1. P-4m2 AlGaAs2(100) [zincblende (110)] on R-3m KNdS2(10-14): ML-r2SCAN+rVV10 (remark: this method failed a lab check) separation work 0.6 J/m^2
2. AlInAs2(112) [P-4m2] [zincblende (110)]/InGaAs2(100) [P-4m2] [zincblende (110)] interface: ML-r2SCAN+rVV10 (remark: this method failed a lab check) separation work 1.7 J/m^2
3. ZrRh3(100) [Pm-3m]/CdSnP2(100) [I-42d] interface: ML-r2SCAN+rVV10 (remark: this method failed a lab check) separation work 3.6 J/m^2
4. BaAg5(10-10) [P6/mmm]/PaN(110) [Fm-3m] interface: ML-r2SCAN+rVV10 (remark: this method failed a lab check) separation work 1.8 J/m^2
5. TeO2(101) [P4_12_12]/ZrSi(001) [Cmcm] interface: ML-r2SCAN+rVV10 (remark: this method failed a lab check) separation work 2.3 J/m^2
6. TiB(101) [Pnma]/AlAs(110) [F-43m] interface: ML-r2SCAN+rVV10 (remark: this method failed a lab check) separation work 2.6 J/m^2
7. C2/c BiVO4(110) on P63mc ZnO(0001)B, fit 2: ML-r2SCAN+rVV10 (remark: this method failed a lab check) separation work 1.3 J/m^2
8. LiZnN(110) [F-43m]/NdS(100) [Fm-3m] interface: ML-r2SCAN+rVV10 (remark: this method failed a lab check) separation work 1.4 J/m^2